Estimated by a model fitted to DFT

According to ML-predicted r2SCAN+rVV10, Fm-3m TiC(100) on I4/m Nb5Se4(110) has a W$_{sep}$ of 1.24 J/m².